Y2SI2O11    ML-estimated forbidden gap    4.03 eV
monoclinic K0.9Na0.1AsSe2 (Cc)    ML-estimated forbidden gap    1.88 eV